Machine-learning estimates, not calculations

estimated HSE06 gives a complex of indium in place of one hafnium atom and a K_i interstitial in polar orthorhombic HfO2 [Pca21] a binding energy (positive if they attract) (Fermi level at the host's own trapped hole's level) of 0.12 eV.